compound; space group; case; theory; remark; result
amorphous Hf49La28Si23 oxide; -; -; ML-r²SCAN+rVV10; a learned potential made the glass; modulus of elasticity 103 GPa
cubic MoCr4Ga; F-43m, No. 216; -; ML-r²SCAN; -; predicted bandgap 0.00 eV
face-centered cubic silver; -; Si in dilute solid solution; ML-r²SCAN; -; enthalpy of solution from the pure element 0.88 eV
monoclinic AgCuGeFe3; Cc, No. 9; -; ML-r²SCAN+rVV10; -; formation energy from the elements 0.10 eV atom⁻¹
monoclinic Sc18Au7CS8; Pm, No. 6; -; ML-r²SCAN+rVV10; -; shear modulus G 45.8 GPa
BaZn3Ge2; C2/m; -; ML-r²SCAN; -; plasma frequency ωp 2.84 eV
Zr4H12C8N6O9; Cm; -; ML-r²SCAN; -; average electron effective mass 5.4 m_e
cubic CuIr3; Pm-3m, No. 221; -; ML-r²SCAN; -; αV/3 at room temperature 8.8 ppm/K
monoclinic Fe2IrO5; C2/c, No. 15; -; ML-HSE06; -; predicted bandgap 1.29 eV
orthorhombic Sr2TiSiO6; P2_12_12_1, No. 19; neutral Ti vacancy defect, under titanium-rich conditions; ML-r²SCAN; -; formation energy 14.61 eV
orthorhombic Ag6Te8Os9Se12S2; Pbca, No. 61; -; ML-r²SCAN; -; electron-phonon resistivity at 300 K 90 μΩ·cm
a-(Ta2O5)0.452(WO3)0.387(Sc2O3)0.161; -; -; ML-r²SCAN with HSE06's shift; "a learned potential made the glass; this method failed a lab check"; predicted Tauc band gap 4.32 eV